Compound & Space group & Case & Functional & Remark & Result \\
\hline
cubic HfRuIrAl & F$\bar{4}$3m & - & ML-HSE06 & - & high-frequency relative permittivity 25 \\
Te$_{0.86}$Se$_{0.14}$ glass & - & - & ML-r2SCAN+rVV10 & a learned potential made the glass & density 5.6 g/cm3 \\
cubic NaAg$_3$TiSe$_4$ & P$\bar{4}$3m & Hf$_{Na}$ & ML-r2SCAN+rVV10 with HSE06 band edges & further charges may be stable & acceptor ionization energy (-1/0) 2.0 eV \\
NbPd2 & Immm & - & ML-PBEsol + spin-orbit coupling & - & intrinsic resistivity at 300 K 12 μΩ-cm \\